Estimated by a model fitted to DFT

ML-estimated HSE06 hybrid DFT predicts that a defect pair of a Lu-on-Hf substitution and a Lu-on-Hf substitution in ferroelectric orthorhombic HfO2 (remark: shallow levels aren't counted) has a (2-/0) charge transition level above the VBM of 1.01 eV.

surrogate HSE06 hybrid DFT gives a defect pair of a N-on-C substitution and a K-on-C substitution in 4H-CSi a binding energy for K_C[3-] + N_C[+] ⇌ (K_C–N_C)[2-] (isolated defects minus complex) of 1.73 eV.